# Estimates from a network trained on simulations (not calculations)

Crystal & Symmetry & System & Theory & Remark & Result \\
\hline
NaBr$_7$ & P$\bar{1}$, No. 2 & - & ML-r2SCAN+rVV10 & - & hole mass 2.0 m₀ \\
double-layer BiCuP$_2$Se$_6$ & - & - & ML-r2SCAN+rVV10 & this method failed a lab check & interlayer separation energy 0.27 J/m² \\
HfTiZnRe & R3m, No. 160 & - & ML-r2SCAN & - & shear modulus μ 61 GPa \\
Ti3Ga2 & P4/mbm & - & ML-r2SCAN & - & formation energy from the elements -0.5 eV/atom \\
Al0.1875Ga0.8125As0.5625Sb0.4375/Si on GaP(001) & - & - & ML-HSE06 + spin-orbit coupling & this method failed a lab check & ΔE$_c$ (Si relative to Al$_{0.1875}$Ga$_{0.8125}$As$_{0.5625}$Sb$_{0.4375}$) -0.3 eV \\
Ba2CaTi3O9 & P4/mmm & - & ML-DD-RSH-CAM with spin-orbit coupling & - & estimated energy gap 4.0 eV \\
Mo$_2$C(101) contact on Ba$_2$OTe(001) & - & - & ML-r2SCAN+rVV10 with HSE06 band edges & this method failed a lab check & Schottky barrier Φ$_n$ 0.2 eV \\
Ba$_2$SrEr$_2$ZrCd$_{12}$ & C2/m, No. 12 & - & ML-r2SCAN & - & free-carrier plasma frequency 2.7 eV \\
N1 Ni1 Pt1 U2 & No. 123 & V_Ni⁰ defect, Ni-rich & ML-r2SCAN & - & E$_f$ 1.5 eV \\
1L-arsenene contacted by Co(0001) & - & - & ML-r2SCAN+rVV10 & - & energy per unit area to separate the interface into unrelaxed slabs 1.5 J/m² \\
Li dissolved in Cu at 900 K & - & - & ML-r2SCAN & - & grain-boundary segregation free energy ΔG$_{seg}$ -0.2 eV \\
non-crystalline magnesium hafnium oxide (Hf/(Mg+Hf) = 0.35) & - & - & ML-r2SCAN & a learned potential made the glass & static relative permittivity 14 \\